These calculated values have been blurred a little, so none is exact

1. HfZrO4 in Pc, Y at a site normally held by Hf next to Al on the Zr sublattice, an ordered alloy: approximate HSE06 transition level above valence band (0/-2) 1.67 eV
2. monoclinic ZrO2, single Ti atom replacing Zr directly beside Ca at a site normally held by Zr: approximate HSE06 (remark: the host may rearrange around Ca_Zr–Ti_Zr(0)) E(0/-2) − E_VBM 1.22 eV
3. HfO2 in Pca21, Zr at a Hf site paired with a V_O vacancy: approximate HSE06 0/-1 level relative to the VBM 5.15 eV
4. 4H-SiC, gallium-for-silicon substitution paired with a vanadium-for-silicon substitution: approximate DFT-HSE06 (−/2−) thermodynamic transition level above the valence band edge 2.54 eV
5. wurtzite GaN, carbon on the nitrogen site: approximate HSE06 transition level above valence band (+1/0) 0.07 eV
6. α-quartz SiO2, complex of an As_Si substitution and a vacancy on the oxygen site: approximate HSE06 (remark: the host may rearrange around As_Si–v_O(+1)) transition level above valence band (+1/0) 4.9 eV
7. silicon, gold atom occupying a silicon site paired with boron replacing a silicon atom: approximate HSE06 transition level below conduction band (-1/-2) 0.14 eV
8. wurtzite AlN, Ca_Al-Ge_Al pair: approximate HSE06 binding energy (positive if they attract) (Ca_Al(0) + Ge_Al(+1) → Ca_Al–Ge_Al(+1)) 0.24 eV
9. Ga2O3 in C2/m, +3 state of Fe on interstitial sites, β-phase, unpaired electrons: 5: approximate r2SCAN long-range migration barrier (along [0 1 0]) 0.8 eV
10. crystalline InGaZnO4, with Ga and Zn ordered in rows, interstitial H next to interstitial O: approximate HSE06 binding energy (positive if they attract) (H_i(+1) + O_i(-2) → H_i–O_i(-1)) 1.95 eV
11. alpha-Al2O3, C_O-F_O complex: approximate HSE06 (remark: C_O–F_O(-1) has rearranged away from the named sites) distance of the 0/-1 level below the conduction band 3.91 eV
12. bulk hexagonal BN, complex of a N_B substitution and a vacancy on the B site: approximate HSE06 transition level below conduction band (+1/0) 3.75 eV
13. rutile GeO2 in P42/mnm, vacant Ge site next to As on the Ge sublattice: approximate HSE06 (remark: As_Ge–v_Ge can rearrange into a lower defect; v_Ge(-4) may not be converged; v_Ge can rearrange into a lower defect) energy gain upon As_Ge(+1) + v_Ge(-4) → As_Ge–v_Ge(-3) 1.91 eV